Machine-learning estimates, not calculations

## CuAu (101)/YPO4 (100)
ML-predicted r2SCAN+rVV10 results
remark: this method failed a lab check: work of separation
work per unit area to separate the interface into two free surfaces: 0.72 J m-2

## ThNi2 (10-10)/Al (110)
ML-predicted r2SCAN+rVV10 results
work per unit area to separate the interface into two free surfaces: 4.54 J m-2

## Pm-3m HfRu(110) on Fm-3m CdF2(110)
ML-predicted r2SCAN+rVV10 results
remark: this method failed a lab check: work of separation
work per unit area to separate the interface into two free surfaces: 2.52 J m-2

## Ag (100)/ErSb (100)
ML-predicted r2SCAN+rVV10 results
work per unit area to separate the interface into two free surfaces: 1.41 J m-2

## ZnSb (010)/Pr2O2Se (01-11)
ML-predicted r2SCAN+rVV10 results
work per unit area to separate the interface into two free surfaces: 0.63 J m-2

## Ba3In2O6 (001)/Cu2HgSiTe4 (001)
ML-predicted r2SCAN+rVV10 results
work per unit area to separate the interface into two free surfaces: 0.73 J m-2

## IrGe4 (10-10)/Mo3B2 (100)
ML-predicted r2SCAN+rVV10 results
work per unit area to separate the interface into two free surfaces: 3.59 J m-2

## CuGaO2 (01-12)/InP (110)
ML-predicted r2SCAN+rVV10 results
work per unit area to separate the interface into two free surfaces: 0.64 J m-2

## P63/mmc Ta2AlC(0001) on Fd-3m LuIr2(111)
ML-predicted r2SCAN+rVV10 results
work per unit area to separate the interface into two free surfaces: 5.97 J m-2

## P31c Si3N4(10-10) on Fm-3m CeO2(110)
ML-predicted r2SCAN+rVV10 results
work per unit area to separate the interface into two free surfaces: 2.41 J m-2

## hexagonal NbN (10-10)/Nb5B6 (010)
ML-predicted r2SCAN+rVV10 results
work per unit area to separate the interface into two free surfaces: 3.93 J m-2

## ScTe (10-10)/Ba2ZnN2 (101)
ML-predicted r2SCAN+rVV10 results
remark: this method failed a lab check: work of separation
work per unit area to separate the interface into two free surfaces: 0.4 J m-2

## GeO2 (100) (rutile type) with a V (110) overlayer
ML-predicted r2SCAN+rVV10 results
remark: this method failed a lab check: a work of adhesion's change between two substrates
reversible work per unit area to separate the interface into two free surfaces: 4.97 J m-2

## PdCoO2 (0001)/LaZn (100)
ML-predicted r2SCAN+rVV10 results
work per unit area to separate the interface into two free surfaces: 5.29 J m-2

## CaF2 (111)/CaIr2P2 (0001)
ML-predicted r2SCAN+rVV10 results
work per unit area to separate the interface into two free surfaces: 0.57 J m-2

## Sr (0001)/Ba3SnO (111)
ML-predicted r2SCAN+rVV10 results
work per unit area to separate the interface into two free surfaces: 1.1 J m-2

## LiI (110)/ThSe2 (101)
ML-predicted r2SCAN+rVV10 results
work per unit area to separate the interface into two free surfaces: 0.4 J m-2

## cubic CdS (110)/cubic CdSe (110)
ML-predicted r2SCAN+rVV10 results
work per unit area to separate the interface into two free surfaces: 1.02 J m-2

## CoPt (101)/ZrW2 (111)
ML-predicted r2SCAN+rVV10 results
work per unit area to separate the interface into two free surfaces: 5.34 J m-2

## P-3m1 HfTe2(0001) on P6422 TaSi2(0001)
ML-predicted r2SCAN+rVV10 results
work per unit area to separate the interface into two free surfaces: 0.85 J m-2

## LiGa (111)/VH2 (111)
ML-predicted r2SCAN+rVV10 results
work per unit area to separate the interface into two free surfaces: 1.1 J m-2

## TiRe (100)/K2Se3 (110)
ML-predicted r2SCAN+rVV10 results
remark: this method failed a lab check: work of separation
work per unit area to separate the interface into two free surfaces: 2.79 J m-2

## KH (100)/BaZnF4 (110)
ML-predicted r2SCAN+rVV10 results
work per unit area to separate the interface into two free surfaces: 0.57 J m-2

## Zr5Te6 (11-20)/Ge (111)
ML-predicted r2SCAN+rVV10 results
remark: this method failed a lab check: work of separation
work per unit area to separate the interface into two free surfaces: 1.64 J m-2